Machine-learning estimates, not calculations

Task: estimate the ML-r2SCAN result for migration of interstitial Ca in BAs (F-43m) (zinc-blende, charge +2).
Answer: migration barrier 2.02 eV

Task: estimate the surrogate r2SCAN result for the -3 state of the Sb_Sn–V_Sn complex in rutile SnO2.
Answer: migration barrier 3.23 eV

Task: estimate the estimated HSE06 result for mobile interstitial Pd, q = 0 in monoclinic HfO2.
Answer: migration enthalpy 2.35 eV

Task: estimate the estimated HSE06 result for As_i carrying total charge 0 in silicon.
Answer: kinetic barrier to long-range diffusion 0.33 eV